Machine-learning estimates for real and hypothetical materials:

Zn(0001) on Mg-ended KMgF3(001) (cubic perovskite structure) by ML-r2SCAN+rVV10 with HSE06 band edges → barrier height Φ<sub>Bn</sub> 4.55 eV
amorphous Si<sub>0.84</sub>Al<sub>0.09</sub>Zr<sub>0.07</sub>O<sub>1.955</sub> by ML-r2SCAN with HSE06's shift (remark: a learned potential made the glass; this method failed a lab check) → estimated optical gap E<sub>opt</sub> from Tauc extrapolation 6.09 eV
amorphous SiO2/HfO2 with an oxide layer of 75% Sr and 25% Li by ML-r2SCAN (remark: a learned potential made the glass; this method failed a lab check; the HfO2 is largely crystalline) → threshold voltage shift -1.135 V
junction between CaSnO<sub>3</sub> and Ba<sub>0.5</sub>Pb<sub>0.5</sub>Hf<sub>0.25</sub>Ti<sub>0.75</sub>O<sub>3</sub> on NdScO<sub>3</sub>(001) by an ML model of a dielectric-dependent hybrid with spin–orbit coupling (remark: this method failed a lab check) → valence band offset of the first layer with respect to the second layer -1.45 eV